Output of a DFT surrogate (not first-principles results).

| Crystal | Space group | Method | ε(0) |
|---|---|---|---|
| LiNO2 | Imm2 | ML-r2SCAN meta-GGA | 5.30 |
| Ba5V4O15 | P-3m1 | ML-r2SCAN meta-GGA | 23.3 |
| Mg3CaO4 | P4/mmm | ML-r2SCAN meta-GGA | 16.6 |
| Ba2NiFe(CO3)4 | P-1 | ML-r2SCAN+U and HSE06 | 8.8 |